{"formula": "Sb4MnS7", "sg": "No. 12", "xc": "ML-r²SCAN and PBEsol+U", "static dielectric constant": 102}